Calculated results with some random noise added

At the approximate HSE level, a pair made of O-site F and O-site F in HfSiO4 (No. 141) (remark: the host may rearrange around F_O–F_O(-2); some electrons of F_O–F_O(-4) may be the host's own) shows a transition level above valence band (-2/-4) of 6.98 eV.
At the approximate HSE level, a vacancy of Ge next to a vacancy of Ge in zinc-blende SiGe (F-43m) (an ordered alloy) (remark: v_Ge–v_Ge(-1) can rearrange into a lower defect; v_Ge–v_Ge(-2) can rearrange into a lower defect; a lower state of v_Ge–v_Ge(-2) may be missing) shows a transition level above valence band (-1/-2) of 1.34 eV.
At the approximate HSE level, a pair made of Hf-site Ti and Hf-site Sr in ordered Hf0.5Zr0.5O2 (No. 7) (an ordered alloy) shows a transition level above valence band (-2/-3) of 4.75 eV.
At the approximate HSE level, a pair made of interstitial Cu and O-site C in alpha-Al2O3 (No. 167) (remark: the host may rearrange around C_O–Cu_i(+3); a level of C_O–Cu_i may be missing) shows a transition level above valence band (+3/+1) of 2.03 eV.